ML-r2SCAN+rVV10 and r2SCAN gives rhombohedral SrMgSe2 (No. 166) an intensity of the strongest IR band of 679 km/mol.

ML-r2SCAN shifted to the HSE06 gap gives monoclinic Li4UO2(CO3)3 (No. 9) a long-wavelength refractive index of 1.65.

ML-r2SCAN predicts that tetragonal Mn4Pd15Bi (No. 123) has a 650 nm reflectance of 58.6 %.

ML-r2SCAN gives triclinic Sr2Ca(HTeO3)2(TeO3)2 (No. 2) a single-crystal elastic constant C11 of 83 GPa.

ML-r2SCAN gives Ca2IrAgC (P4/mmm) an imaginary part of the interband dielectric function at 1.5 eV of 12.4.

ML-r2SCAN predicts that rhombohedral Bi2S3 (No. 148) has a lattice vibrational free energy at 298 K of -42 meV per atom.

ML-r2SCAN predicts that trigonal Zn4Cu6Ag9 (No. 164) has a root mean square (RMS) electron velocity on the Fermi surface of 11.8 ×10⁵ m/s.

ML-r2SCAN gives rhombohedral ScInCO (No. 166) an electron polaron binding energy of 59 meV.

ML-r2SCAN predicts that rhombohedral CePu3S8Cl8 (No. 160) has a mh (∥ ab) of 28.9 mₑ.

ML-r2SCAN+rVV10 with HSE06 band edges predicts that Pnma GeSe(100) on C2/c Nb2O5(100) has a conduction band offset (GeSe relative to Nb2O5) of 0.80 eV.

ML-r2SCAN predicts that Sr2Ni3AuSb4 (P-4m2) has an imaginary part of the interband dielectric function at 1.5 eV of 11.6.

ML-r2SCAN+rVV10 with HSE06 band edges gives the YGa2(10-11) [P6/mmm]/silver aluminum selenide (103) [I-42d] interface (remark: this method failed a lab check) an EF − Ev at the interface of 1.60 eV.

ML-r2SCAN+rVV10 predicts that orthorhombic CsBa4Ag3Te3I6 (No. 57) has a predicted band gap including spin-orbit coupling of 1.93 eV.

ML-r2SCAN predicts that tetragonal Na6TaVS8 (No. 115) has a piezoelectric coefficient d33 maximized over crystal orientation of 8.0 pC/N.

ML-r2SCAN+U predicts that tetragonal K2Ca2NpMnCr4O14 (No. 139) has an energy separation to the next valence band of the same spin of 0.023 eV.

ML-r2SCAN+rVV10 gives rhombohedral Ca9Mg3Sb6N (No. 148) a root mean square (RMS) electron velocity on the Fermi surface of 2.96 ×10⁵ m/s.